Machine-learning estimates, not calculations

{"compound": "C", "space_group": "Fd-3m", "system": "beryllium–beryllium defect pair (Be_C–Be_C)", "method": "ML-predicted hybrid DFT (HSE06)", "E_bind for Be_C⁰ + Be_C⁰ ⇌ (Be_C-Be_C)⁰ (positive = bound) [eV]": 4.23}
{"compound": "4H-SiC", "space_group": "P63mc", "system": "Sc on Si's site next to Zn on Si's site", "method": "ML-predicted hybrid DFT (HSE06)", "E_bind for Sc_Si⁰ + Zn_Si¹⁻ ⇌ (Sc_Si-Zn_Si)¹⁻ (positive = bound) [eV]": 0.43}
{"compound": "baddeleyite-type HfO2", "system": "calcium–beryllium defect pair (Ca_Hf–Be_Hf)", "method": "surrogate hybrid DFT (HSE06)", "E_bind for Be_Hf⁰ + Ca_Hf²⁻ ⇌ (Be_Hf-Ca_Hf)²⁻ (positive = bound) [eV]": 1.37}
{"compound": "wurtzite AlN", "space_group": "P6_3mc", "system": "vacancy–manganese defect pair (Vac_N–Mn_Al)", "method": "ML-estimated hybrid DFT (HSE06)", "E_bind for Mn_Al¹⁻ + Vac_N¹⁻ ⇌ (Mn_Al-Vac_N)²⁻ (positive = bound) [eV]": 1.08}
{"compound": "monoclinic ZrO2", "space_group": "P21/c", "system": "In on Zr's site next to Ti on Zr's site", "method": "surrogate hybrid DFT (HSE06)", "E_bind for In_Zr⁰ + Ti_Zr⁰ ⇌ (In_Zr-Ti_Zr)⁰ (positive = bound) [eV]": 0.22}
{"compound": "bixbyite In2O3", "space_group": "Ia-3", "system": "P on In's site next to interstitial F", "method": "ML-predicted hybrid DFT (HSE06)", "E_bind for P_In²⁺ + F_i¹⁻ ⇌ (P_In-F_i)¹⁺ (positive = bound) [eV]": 1.11}
{"compound": "ordered Hf0.5Zr0.5O2", "space_group": "Pc", "system": "manganese–calcium defect pair (Mn_Hf–Ca_Zr), long-range-ordered alloy", "method": "surrogate hybrid DFT (HSE06)", "E_bind for neutral defects (positive = bound) [eV]": 0.66}
{"compound": "rutile GeO2", "space_group": "P42/mnm", "system": "Al on Ge's site next to Ca on Ge's site", "method": "estimated hybrid DFT (HSE06)", "E_bind for Al_Ge¹⁻ + Ca_Ge¹⁺ ⇌ (Al_Ge-Ca_Ge)⁰ (positive = bound) [eV]": 0.91}
{"compound": "zinc-blende GaSb", "space_group": "F-43m", "system": "Be on Ga's site next to S on Sb's site", "method": "surrogate hybrid DFT (HSE06)", "E_bind for neutral defects (positive = bound) [eV]": 1.08}
{"compound": "alpha-Al2O3", "space_group": "R-3c", "system": "Cd on Al's site next to interstitial O", "method": "estimated hybrid DFT (HSE06)", "E_bind for Cd_Al¹⁻ + O_i¹⁺ ⇌ (Cd_Al-O_i)⁰ (positive = bound) [eV]": 0.95}
{"compound": "hexagonal BN", "system": "manganese–beryllium defect pair (Mn_i–Be_B)", "method": "surrogate hybrid DFT (HSE06)", "E_bind for Be_B¹⁻ + Mn_i⁰ ⇌ (Be_B-Mn_i)¹⁻ (positive = bound) [eV]": 0.78}
{"compound": "Si2N2O", "space_group": "Cmc21", "system": "Se on O's site next to Y on Si's site", "method": "ML-predicted hybrid DFT (HSE06)", "E_bind for Se_O²⁺ + Y_Si¹⁺ ⇌ (Se_O-Y_Si)³⁺ (positive = bound) [eV]": 3}
{"compound": "alpha-quartz SiO2", "space_group": "P3_221", "system": "sodium–fluorine defect pair (Na_i–F_O)", "method": "ML-hybrid DFT (HSE06)", "E_bind for Fermi energy at mid-gap (positive = bound) [eV]": -0.87}
{"compound": "diamond cubic Si", "space_group": "Fd-3m", "system": "Bi on Si's site next to interstitial Co", "method": "ML-predicted hybrid DFT (HSE06)", "E_bind for Fermi energy at mid-gap (positive = bound) [eV]": -0.42}
{"compound": "wurtzite GaN", "space_group": "P6_3mc", "system": "potassium–carbon defect pair (K_i–C_i)", "method": "estimated hybrid DFT (HSE06)", "E_bind for Fermi energy at the valence band edge (positive = bound) [eV]": -0.59}
{"compound": "beta-Si3N4", "space_group": "P63/m", "system": "Nb on Si's site next to interstitial K", "method": "ML-estimated hybrid DFT (HSE06)", "E_bind for neutral defects (positive = bound) [eV]": 2.55}
{"compound": "rutile TiO2", "space_group": "P42/mnm", "system": "Mg on Ti's site next to interstitial F", "method": "ML-predicted hybrid DFT (HSE06)", "E_bind for Mg_Ti²⁻ + F_i¹⁺ ⇌ (Mg_Ti-F_i)¹⁻ (positive = bound) [eV]": 0.64}
{"compound": "InGaZnO4", "space_group": "P2/m", "system": "lutetium–boron defect pair (Lu_Zn–B_Ga), long-range-ordered alloy", "method": "estimated hybrid DFT (HSE06)", "E_bind for B_Ga⁰ + Lu_Zn¹⁺ ⇌ (B_Ga-Lu_Zn)¹⁺ (positive = bound) [eV]": 0.29}
{"compound": "monoclinic Ga2O3", "system": "titanium–lanthanum defect pair (Ti_Ga–La_Ga)", "method": "estimated hybrid DFT (HSE06)", "E_bind for La_Ga¹⁺ + Ti_Ga¹⁺ ⇌ (La_Ga-Ti_Ga)²⁺ (positive = bound) [eV]": -0.04}
{"compound": "ZrSiO4", "space_group": "I41/amd", "system": "Sc on Si's site next to interstitial vanadium (V, which isn't a vacancy)", "method": "surrogate hybrid DFT (HSE06)", "E_bind for neutral defects (positive = bound) [eV]": 5.17}
{"compound": "rutile SnO2", "system": "hafnium–fluorine defect pair (Hf_Sn–F_O)", "method": "ML-estimated hybrid DFT (HSE06)", "E_bind for F_O¹⁺ + Hf_Sn⁰ ⇌ (F_O-Hf_Sn)¹⁺ (positive = bound) [eV]": 0.15}
{"compound": "zincblende InP", "space_group": "F-43m", "system": "arsenic–aluminum defect pair (As_In–Al_In)", "method": "ML-hybrid DFT (HSE06)", "E_bind for Fermi energy at the conduction band edge (positive = bound) [eV]": 0.07}